Machine-learning estimates for materials that may not exist (not first-principles results).

Task: estimate the ML-r2SCAN+rVV10 result for orthorhombic barium cadmium selenide Ba2CdSe3 (Pnma).
Answer: mean electron mass 0.3 electron masses

Task: estimate the ML-DFT-r2SCAN result for Co in dilute solid solution in cubic antimony (Sb) (Fd-3m).
Answer: heat of solution from its element 1.5 eV